Machine-learning estimates, not calculations

- NbN (10-11) (P-6m2) grown on HfSe3 (10-1) (P2_1/m): ML-r2SCAN+rVV10 (remark: this method failed a lab check: work of separation) work of separation 2.92 J/m²
- Cmcm HfTe5(010) on P4/mbm YB4(100): ML-r2SCAN+rVV10 work of separation 1.3 J/m²
- MoTe2 (001) (P2_1/m) grown on C (110) (Fd-3m): ML-r2SCAN+rVV10 (remark: this method failed a lab check: work of separation) work of separation 0.54 J/m²
- F-43m GaN(110) on I4/mmm Ba2ZrO4(001): ML-r2SCAN+rVV10 work of separation 0.93 J/m²
- FePt (001) (P4/mmm) grown on NbIr3 (111) (Pm-3m): ML-r2SCAN+rVV10 work of separation 4.98 J/m²
- Nb2GaC (0001) (P6_3/mmc) grown on SnS2 (0001) (P-3m1): ML-r2SCAN+rVV10 (remark: this method failed a lab check: work of separation) work of separation 3.78 J/m²
- GdSb (100) (Fm-3m) grown on SnS2 (0001) (P-3m1): ML-r2SCAN+rVV10 (remark: this method failed a lab check: work of separation) work of separation 1.25 J/m²
- LaRu2 (100) (Fd-3m) grown on MgTe (11-20) (P6_3mc): ML-r2SCAN+rVV10 (remark: this method failed a lab check: work of separation) work of separation 1.49 J/m²
- P-3m1 Co2AlSi2(0001) on P6/mmm YB2(10-11): ML-r2SCAN+rVV10 work of separation 2.46 J/m²
- CaZn2P2 (0001) (P-3m1) grown on Cu2HgSiS4 (110) (Pmn2_1): ML-r2SCAN+rVV10 work of separation 0.47 J/m²
- Rb2HgO2 (001) (I4/mmm) grown on TiO2 (100) (P4_2/mnm): ML-r2SCAN+rVV10 work of separation 0.31 J/m²
- Fm-3m Co(100) on Fm-3m RbBr(100): ML-r2SCAN+rVV10 (remark: this method failed a lab check: work of separation) work of separation 0.27 J/m²
- Cu2SnTe3 (101) (Imm2) grown on TaTe2 (20-1) (C2/m): ML-r2SCAN+rVV10 work of separation 0.45 J/m²
- FePt (001) (P4/mmm) grown on Hf2S (0001) (P6_3/mmc): ML-r2SCAN+rVV10 work of separation 4.79 J/m²
- TiTc (111) (Pm-3m) grown on Bi2O2Te (103) (I4/mmm): ML-r2SCAN+rVV10 (remark: this method failed a lab check: work of separation) work of separation 3.07 J/m²